amorphous Hf0.49Al0.26Ta0.17La0.08Ox | ML-r2SCAN+rVV10 (remark: a learned potential made the glass) | dens.: 7.67 g/cm3
C2HfO4 (P42/mbc) | ML-r2SCANh (remark: without LO-TO splitting) | maximum zone-center phonon frequency (no LO-TO splitting): 1666 cm⁻¹
amorphous Ta0.67Al0.28Si0.05Ox | ML-r2SCAN+rVV10 (remark: a learned potential made the glass) | energy of formation: -3.06 eV atom⁻¹
lanthanum copper tin selenide (La3CuSnSe7) (No. 173), (10-10) surface | ML-r²SCAN | surface energy γ: 0.53 J m-2
SrCl2(111) covered by CaO2H2(0001) | ML-r2SCAN+rVV10 with HSE06 band edges | Ev(CaO2H2) - Ev(SrCl2): 1.24 eV
amorphous Ta–Si–Te (52 at.% Ta, 7 at.% Si and 41 at.% Te) | ML-r2SCAN with HSE06's shift (remark: a learned potential made the glass; this method failed a lab check) | estimated Tauc gap: 1.90 eV
Li5Sc2 intermetallic (No. 166), neutral Sc vacancy defect (Vac_Sc), Sc-rich | ML-r²SCAN | formation energy E_f: 1.21 eV
Mn2PtAu6 intermetallic (No. 12), (001) surface | ML-r2SCAN+rVV10 | WF: 4.94 eV
Br5PaSe4 (No. 2), (010) surface, from the bulk band edges | ML-r2SCAN+rVV10 | IP: 6.28 eV
ErPt2 contact to 6H-SiC(000-1) | ML-r2SCAN with HSE06 band edges (remark: this method failed a lab check; 4f levels left out) | Schottky barrier height for electrons: 0.88 eV
Ba2Na3Sr4Eu3F24 (I422) | ML-r²SCAN (remark: without LO-TO splitting) | maximum zone-center phonon frequency (no LO-TO splitting): 430 cm⁻¹
amorphous P0.3In0.28Zn0.21Ga0.21Ox | ML-r²SCAN (remark: a learned potential made the glass) | static relative permittivity εr: 10.1